Crystal, Functional, Remark, Static k value
a-GaSiKOx (Ga:Si:K = 47:37:16), ML-DFT-r2SCAN, a learned potential made the glass, 7.06
a-InZnSiOx (In:Zn:Si = 58:23:19), ML-DFT-r2SCAN, a learned potential made the glass, 13.1
amorphous Sc82Ba18 oxynitride with 59% N, ML-DFT-r2SCAN, a learned potential made the glass, 21.9
a-HfTiLaOx (Hf:Ti:La = 83:9:8), ML-DFT-r2SCAN, a learned potential made the glass, 20.3
a-ZnWCaInOx (Zn:W:Ca:In = 49:26:17:8), ML-DFT-r2SCAN, a learned potential made the glass, 13.5
a-SiHfPOx (Si:Hf:P = 68:17:15), ML-DFT-r2SCAN, a learned potential made the glass, 5.10
amorphous Mg73Y27 oxide, ML-DFT-r2SCAN, a learned potential made the glass, 13.1
amorphous Si37C40H23 at 2.102 g/cm³, ML-DFT-r2SCAN, a learned potential made the glass, 7.6
"a-Ge–Sb–Te–Se (35 at.% Ge, 16 at.% Sb, 13 at.% Te and 36 at.% Se)", ML-DFT-r2SCAN, a learned potential made the glass, 25.9
"a-Si-Mg-O-N (cation ratio Si:Mg = 61:39, N/(N+O) = 0.39)", ML-DFT-r2SCAN, a learned potential made the glass, 8.3
amorphous Se62Mo38 oxide, ML-DFT-r2SCAN, a learned potential made the glass, 12.2
amorphous Al53Si25La17Ti5 oxide, ML-DFT-r2SCAN, a learned potential made the glass, 10.2